Machine-learning estimates, not calculations

compound & theory & remark & work of separation [J m⁻²] \\
\hline
MoP(10-11)/Bi2Te2S(0001) interface & ML-predicted r2SCAN+rVV10 & this method failed a lab check: work of separation & 1.1 \\
NbB(001)/TbTe(100) interface & ML-predicted r2SCAN+rVV10 & - & 2 \\
ZrB2(10-11)/Ti5Si3(10-11) interface & ML-predicted r2SCAN+rVV10 & - & 3.6 \\
GaAs(110)/LaInO3(100) interface & ML-predicted r2SCAN+rVV10 & - & 1.4 \\
NiGe(011)/Ni5Ge3(110) interface & ML-predicted r2SCAN+rVV10 & - & 2.8 \\
CuInSe2(110)/YPtSb(110) interface & ML-predicted r2SCAN+rVV10 & - & 1.2 \\
hexagonal Co(10-10)/Ta2Si(211) interface & ML-predicted r2SCAN+rVV10 & - & 4.8 \\
Bi2Ir2O7(100)/Cu3Au(100) interface & ML-predicted r2SCAN+rVV10 & - & 1.6 \\
ThN(100)/CaCO3(10-14) interface & ML-predicted r2SCAN+rVV10 & this method failed a lab check: work of separation & 1 \\
Fm-3m HoAs(100) on F-43m CuBr(111)A & ML-predicted r2SCAN+rVV10 & this method failed a lab check: work of separation & 0.9 \\
PrH2(111)/BaO(100) interface & ML-predicted r2SCAN+rVV10 & this method failed a lab check: work of separation & 0.5 \\
ThRh3(110)/rhombohedral Al2O3(0001) interface & ML-predicted r2SCAN+rVV10 & this method failed a lab check: work of separation & 2.2 \\